A fitted model's guesses for real and hypothetical materials (not first-principles results)

ML-r²SCAN+rVV10 run on a-HfYBaOxNy (Hf:Y:Ba = 42:41:17, O:N = 65:35) (remark: a learned potential made the glass) finished: ΔEf = -2.9 eV/atom
ML-RPBE run on Hf8O9N7 in I-43m, (211) surface plane finished: DFT-RPBE HCOO adsorption energy = -1.7 eV
ML-G0W0 with spin-orbit coupling run on Cs2Mg3Mo9CO33 in P-1 finished: predicted energy band gap = 5.9 eV
ML-r2SCAN meta-GGA run on NiAu2Bi in Pmmn finished: free-carrier plasma frequency = 4.7 eV
ML-r²SCAN+U run on InMnF4·H2O in C2/c finished: predicted energy band gap = 2.2 eV
ML-r²SCAN+rVV10 run on CsLaZn2Cl8 in R-3 finished: effective mass of holes = 8 mₑ
ML-r²SCAN+D3 run on a-Ga0.23Ge0.18Te0.24Se0.2S0.15 (remark: a learned potential made the glass) finished: predicted Eg (without band tails) = 1.5 eV
ML-r2SCAN meta-GGA run on ordered Mg0.75Zn2.25Ru in Pm-3m finished: predicted energy band gap = 0.0 eV
ML-r²SCAN with HSE06 band edges run on Eu on an AlGaN2(0001) substrate (remark: this method failed a lab check) finished: n-type Schottky barrier height = 0.7 eV
ML-r²SCAN+rVV10 with HSE06 band edges run on I-42d CuInTe2(001) with a Pnma SrV2O6(001) overlayer, coincidence cell 4 finished: VBO (SrV2O6 − CuInTe2) = -3.2 eV
ML-r²SCAN+rVV10 run on Cs3ZrIn3Te10 in P21 finished: low-frequency dielectric constant = 13
ML-HSE06 hybrid DFT run on Ca3AsBr3 in I4132 finished: predicted energy band gap = 2.8 eV
ML-r²SCAN+rVV10 with HSE06 band edges run on P41212 TeO2(100) with a Pnnm RuAs2(010) overlayer, coincidence cell 2 finished: VBO (RuAs2 − TeO2) = 1.4 eV
ML-r2SCAN meta-GGA run on Sc3Rh2PdSn3 in P-3m1 finished: incompressibility = 121 GPa
ML-r²SCAN+U+rVV10 and HSE06 run on Mn2Fe3ClO9 in Pbca finished: low-frequency dielectric constant = 15
ML-r2SCAN meta-GGA run on LaSbS4 in Imma, (211) surface plane, from the bulk band edges finished: ionization energy = 5.8 eV
ML-r²SCAN+rVV10 with HSE06 band edges run on Fd-3m Si(111) with a Fm-3m SrO(100) overlayer finished: VBO (SrO − Si) = -3.0 eV
ML-r²SCAN+rVV10 run on Rb2HfCl6 in Fm-3m, (110) surface plane finished: specific surface energy = 0.2 J/m²
ML-r2SCAN meta-GGA run on La3AlGeS7 in P21 (remark: without LO-TO splitting) finished: highest phonon wavenumber at q = 0 (without LO–TO splitting) = 464 cm⁻¹
ML-HSE06 with spin–orbit coupling run on AlxGa1−xAs (x = 0.8125)/In0.6875Ga0.3125As0.6875Sb0.3125 heterojunction grown on GaSb(001) (remark: this method failed a lab check) finished: VBO (Al0.8125Ga0.1875As − In0.6875Ga0.3125As0.6875Sb0.3125) = -0.4 eV
ML-r2SCAN meta-GGA run on PtGe2As3 in Imm2 finished: free-carrier plasma frequency = 3.7 eV
ML-r²SCAN+rVV10 with HSE06 band edges run on P6222 NbSi2(10-10) deposited on Pmc21 AlGaN2(010) [wurtzite (10-10)] (remark: this method failed a lab check) finished: n-type Schottky barrier height = 1.7 eV
ML-r2SCAN meta-GGA run on NiW8Al2 in C2/m finished: predicted energy band gap = 0.0 eV
ML-r2SCAN meta-GGA run on SrVO3 on ZnS(110) finished: interfacial energy = 0.1 J/m²